Estimated by a model fitted to DFT

| Crystal | Symmetry | Case | Method | Remark | Result |
|---|---|---|---|---|---|
| zinc-blende InP | F-43m | Ge on In's site next to Sc on In's site | ML-estimated hybrid DFT (HSE06) | - | E_bind (positive = bound) for Fermi energy at the conduction band edge 0 eV |
| InGaZnO4 | P2/m, no. 10 | V_O–Al_In center, modeled as an ordered alloy | estimated hybrid DFT (HSE06) | - | E_bind (positive = bound) for neutral defects -0.18 eV |
| wurtzite GaN | - | K_i–Fe_i center | surrogate hybrid DFT (HSE06) | - | E_bind (positive = bound) for Fermi energy at mid-gap -0.27 eV |
| Si-I | - | F_i–Be_i center | surrogate hybrid DFT (HSE06) | shallow levels aren't counted | ε(+/-) − E_v 1.04 eV |
| ZnTe | F-43m | Nb on Zn's site next to a vacancy of Te | surrogate hybrid DFT (HSE06) | - | E_bind (positive = bound) for neutral defects 0.6 eV |
| HfO2 | Pca21, no. 29 | Ni_Hf–N_O center | ML-predicted hybrid DFT (HSE06) | - | E_bind (positive = bound) for N_O^•• + Ni_Hf′′ → (N_O-Ni_Hf)^× 2.17 eV |
| 4H-SiC | P63mc | Bi on Si's site next to I on Si's site | surrogate hybrid DFT (HSE06) | shallow levels aren't counted | ε(3+/2+) − E_v 0.75 eV |
| rutile TiO2 | P42/mnm, no. 136 | Mo_Ti–Cl_O center | surrogate hybrid DFT (HSE06) | - | E_bind (positive = bound) for neutral defects -0.02 eV |
| monoclinic ZrO2 | P21/c | Ba on Zr's site next to La on Zr's site | ML-hybrid DFT (HSE06) | shallow levels aren't counted | E_c − ε(+/0) 4.71 eV |
| zincblende CdTe | - | vacancy-assisted diffusion of substitutional hafnium on cadmium sites, singly negative | ML-estimated hybrid DFT (HSE06) | - | migration barrier 1.42 eV |
| wurtzite ZnO | P63mc, no. 186 | Ni_i–Zr_Zn center | ML-predicted hybrid DFT (HSE06) | shallow levels aren't counted | ε(4+/3+) − E_v 0.21 eV |
| wurtzite AlN | - | Zn_Al–Zn_Al center | ML-predicted hybrid DFT (HSE06) | - | E_bind (positive = bound) for Zn_Al′ + Zn_Al′ → (Zn_Al-Zn_Al)′′ -0.6 eV |
| alpha-Al2O3 | - | O_i–S_O center | estimated hybrid DFT (HSE06) | shallow levels aren't counted | E_c − ε(4+/3+) 7.37 eV |
| zinc-blende ZnS | F-43m | P on S's site next to Sn on Zn's site | surrogate hybrid DFT (HSE06) | - | E_bind (positive = bound) for P_S′ + Sn_Zn^•• → (P_S-Sn_Zn)^• 1.65 eV |
| cuprite Cu2O | - | interstitial boron diffusion, singly negative | estimated hybrid DFT (HSE06) | - | migration barrier 1.31 eV |
| β-Ga2O3 | C2/m, no. 12 | Mg_Ga–Ag_Ga center | ML-estimated hybrid DFT (HSE06) | shallow levels aren't counted | E_c − ε(2-/3-) 1.7 eV |
| cubic Y2O3 | Ia-3 | In on Y's site next to interstitial H | ML-hybrid DFT (HSE06) | - | E_bind (positive = bound) for Fermi energy at the conduction band edge -0.48 eV |
| β-Si3N4 | - | C_N–B_Si center | surrogate hybrid DFT (HSE06) | shallow levels aren't counted | ε(0/-) − E_v 2.46 eV |
| hafnon (HfSiO4) | - | V_O–Mo_Hf center | estimated hybrid DFT (HSE06) | shallow levels aren't counted | ε(4+/3+) − E_v 1.66 eV |
| rutile GeO2 | - | vacancy-assisted diffusion of substitutional silver on germanium sites, net charge -6 | estimated DFT (r2SCAN) | - | migration barrier 2.33 eV |
| alpha-quartz SiO2 | - | N_i–Cd_Si center | ML-hybrid DFT (HSE06) | - | E_bind (positive = bound) for Cd_Si^× + N_i^• → (Cd_Si-N_i)^• 3.02 eV |
| HfZrO4 | Pc, no. 7 | W_Zr–Na_Hf center, modeled as an ordered alloy | ML-predicted hybrid DFT (HSE06) | shallow levels aren't counted | E_c − ε(5-/6-) 0.12 eV |
| zincblende SiGe | - | Pt_Ge–B_Ge center, modeled as an ordered alloy | ML-predicted hybrid DFT (HSE06) | - | E_bind (positive = bound) for B_Ge′ + Pt_Ge^× → (B_Ge-Pt_Ge)′ 0.09 eV |
| rocksalt TiC | - | vacancy-assisted diffusion of substitutional fluorine on titanium sites | ML-estimated DFT (r2SCAN) | - | migration barrier 4.78 eV |